Rh(001) on TaC(110) (rock salt structure) by ML-r2SCAN+rVV10 (remark: this method failed a lab check) → work of interfacial separation per unit area 5.3 J m-2
Te-Sn-As glass (33 at.% Sn and 29 at.% As, balance Te) by ML-r2SCAN with HSE06's shift (remark: a learned potential made the glass; this method failed a lab check) → estimated band gap energy by the Tauc method 0.3 eV
La2AsCl2 (R-3m) by ML-r2SCAN meta-GGA → shear elastic modulus 12 GPa
Mg3ZnO4 (Cm), Mg migration by the interstitial mechanism, charge: 2, path: the easiest by ML-HSE06 on a learned potential's paths → activation barrier for hopping 0.8 eV
Ca6TaGaO12 (Fdd2), (010) surface, from the bulk band edges by ML-r2SCAN meta-GGA → VBM depth below vacuum 5.0 eV
CaHo₈Cu₈Pb₇ (Fmm2) by ML-r2SCAN meta-GGA → unscreened plasma frequency 2.0 eV
amorphous Al62Ge38 oxynitride with 39% N by ML-HSE06 hybrid DFT (remark: a learned potential made the glass) → estimated E_gap (incl. tail states) 3.7 eV
Mg₄P₃ (Pm3̄m) by ML-r2SCAN meta-GGA → formation energy -0.5 eV atom⁻¹
amorphous Sn74Ga14In12 oxide by ML-r2SCAN+rVV10 (remark: a learned potential made the glass) → Young's modulus (Y) 128 GPa
Y₄Be₂Ge₃Se₂O₂₀ (I4̄) by ML-r2SCAN meta-GGA → ε_∞ 3.7
Hg₃BeTe₄ (I4̄2m), interstitial Be (Beᵢ) diffusion, ion charge: 2, path: the easiest by ML-HSE06 on a learned potential's paths → activation barrier for hopping 0.7 eV
Li₂CN₂ (I4/mmm), Dy_Li defect by ML-r2SCAN with HSE06 band edges (remark: further charges may be stable; 4f levels left out) → (0/+1) thermodynamic transition level above the valence band edge 3.3 eV
Ba₂CaPd₃S₆ (F4̄3m) by ML-r2SCAN meta-GGA → ε_∞ 6.7
Ca₇Te₁₀ (110) (I4̄) by ML-RPBE → H adsorption energy (RPBE) 0.3 eV
UPd₇Mg₂ (100) (C2/m) by ML-RPBE → H adsorption energy (RPBE) -0.2 eV
Rb₁₀Fe₃Cu₂Ge₃Sb₁₀ (C2/c) by ML-r2SCAN+rVV10 → formation energy -0.3 eV atom⁻¹
CsTlPdCl₄ (Pmmm) by ML-r2SCAN+rVV10 → estimated E_gap 1.6 eV
P4/mbm Mo3B2(100) on R-3m Ba3As2O8(0001) by ML-r2SCAN+rVV10 with HSE06 band edges (remark: this method failed a lab check) → n-type barrier height 1.2 eV
Ni3Sb8 (P4/mmm), (001) surface by ML-r2SCAN meta-GGA → adsorption energy E_ads of F at the r2SCAN level -0.1 eV
Li4GaRuO6 (C2) by ML-HSE06 hybrid DFT → estimated E_gap 2.8 eV
BaP₂PdN₁₃ (P2) by ML-r2SCAN meta-GGA → r2SCAN-calculated ε_inf 4.7
KEuMo₂O₈ (P1̄) by ML-HSE06 hybrid DFT → formation energy -2.3 eV atom⁻¹
Al-Zr-Si-O glass (cation ratio Al:Zr:Si = 79:15:6) by ML-r2SCAN+rVV10 (remark: a learned potential made the glass) → density 3.6 g/cc
LuZrGa₃Ge (010) (Imm2) by ML-r2SCAN meta-GGA → WF 4.3 eV
Pt3Sn(111) on TiO2(001) (anatase structure) by ML-r2SCAN+rVV10 with HSE06 band edges → n-type barrier height 0.5 eV
BaNiP₂O₇ (P1̄), for T = 300 K by ML-r2SCAN meta-GGA → lattice thermal conductivity κ_pure of isotopically pure material 2.1 W/mK
amorphous As13Sb16Se37S34 by ML-r2SCAN+D3 (remark: a learned potential made the glass) → formation energy 0.0 eV atom⁻¹
ordered Hf₀.₂₅Zr₀.₇₅SnO₄ (P1) by ML-DD-r2SCANH with spin-orbit coupling → estimated E_gap 5.3 eV
Gd₃FeGaS₇ (R3m), Ga–Gd antisite pair, charge: 0 by ML-r2SCAN meta-GGA → antisite pair formation energy (nearby sites) 1.7 eV
LiMgGaSe₃ (Cm), Li_Mg defect by ML-HSE06 hybrid DFT (remark: further charges may be stable) → (-1/0) thermodynamic transition level above the valence band edge 0.5 eV
monolayer Sb2Te3 on Pt3Sn(111) by ML-r2SCAN+rVV10 with HSE06 band edges (remark: this method failed a lab check) → n-type barrier height 0.0 eV
RuGa/c-BN (110) interface by ML-r2SCAN with HSE06 band edges (remark: this method failed a lab check) → n-type barrier height 2.9 eV